Output of a DFT surrogate for possibly hypothetical materials.

Crystal & Symmetry & System & Functional & Result \\
\hline
SeLaS$_{3}$ & Pnma, #62 & at 300 kelvin & ML-r²SCAN+rVV10 & isotope-pure lattice thermal conductivity (LTC) 1.73 W m⁻¹ K⁻¹ \\
Fr$_{3}$CsTi$_{2}$Be$_{2}$Te$_{8}$ & C2/c, #15 & - & ML-r²SCAN+rVV10 & κ$_{L}$ (avg., isotopically pure, 300 K, r2SCAN-BTE) 0.308 W m⁻¹ K⁻¹ \\
RbIrPoO$_{6}$ & P312, #149 & at 300 kelvin & ML-DFT (r2SCAN) & isotope-pure lattice thermal conductivity (LTC) 2.67 W m⁻¹ K⁻¹ \\
MgF$_{3}$ & R$\bar{3}$c, #167 & at 300 kelvin & ML-DFT (r2SCAN) & isotope-pure lattice thermal conductivity (LTC) 9.5 W m⁻¹ K⁻¹ \\